compound  space group  functional  log moment slope with log volume
Ag6V2C  P4/mmm  ML-DFT-r2SCAN  2.20